Formula & Theory & Remark & Predicted Tauc gap [eV] \\
\hline
amorphous Ni60Ca40 oxynitride with 24% N & ML-r²SCAN with HSE06's shift & a learned potential made the glass; this method failed a lab check & 3.23 \\
amorphous As30Ge8Ga47Se15 & ML-r²SCAN with HSE06's shift & a learned potential made the glass; this method failed a lab check & 0.93 \\
amorphous 59.2HfO$_{2}$·20.4Al$_{2}$O$_{3}$·10.6Sc$_{2}$O$_{3}$·9.9Lu$_{2}$O$_{3}$ & ML-r²SCAN with HSE06's shift & a learned potential made the glass; this method failed a lab check & 5.63 \\
amorphous Hf$_{0.93}$La$_{0.07}$O$_{0.983}$N$_{0.655}$ & ML-r²SCAN with HSE06's shift & a learned potential made the glass; this method failed a lab check & 3.41 \\